Approximate values: calculated results with some random noise added.

The short answer is that the approximate r²SCAN+rVV10 with HSE06 band edges hole barrier for P63/mmc Co(10-11) on I4/mmm Ca4Bi2O(001) (remark: this method failed a lab check: a barrier's change between two metals on one substrate) is 0.71 eV.
Approximate r²SCAN | a Σ3(112) grain boundary in W with Si for its tight atom | segregation energy per defect | about -0.32 eV
As for diffusion of B-site In via B vacancies in zinc-blende BAs (F4̄3m, 3- charge state) (remark: The r2SCAN search in 216 sites also met a path whose top is at only about 3.4 eV), the top of the highest hop in which the guest moves with approximate HSE comes out at about 1.4 eV.
We consider C in a void on the film side of the a-Ti₀.₅₀Si₀.₅₀/Si interface (sample 2, site 3, coordinated by 1 Ti and 4 Si), for which the approximate r²SCAN (Ansatz, unrelaxed) segregation energy from the bulk is 0.18 eV.
With exchange and correlation described by approximate HSE06+SOC, the electron barrier from the first layer into the second for the Ge/Zn₀.₃₁₂₅Mg₀.₆₈₇₅S₀.₆₈₇₅Se₀.₃₁₂₅ heterojunction (substrate: Ge(110)) (remark: this method failed a lab check: barrier for electrons) is 0.12 eV.
The short answer is that the approximate HSE transition level below conduction band (+2/+1) for Ca replacing Sn in tetragonal rutile SnO₂ (remark: the host may rearrange around Ca_Sn(+2)) is about 3.1 eV.
Our approximate HSE estimate of the binding energy (positive if they attract) (between neutral defects) for a Ga–H defect pair (Ga_Al–Hᵢ) in α-Al₂O₃ (R3̄c) is about 0.0 eV.
According to approximate r²SCAN with hybrid band edges, the hole barrier for a-Mg₀.₉Zr₀.₁O₁.₁ on GaN (remark: a learned potential made the glass) equals about 1.8 eV.
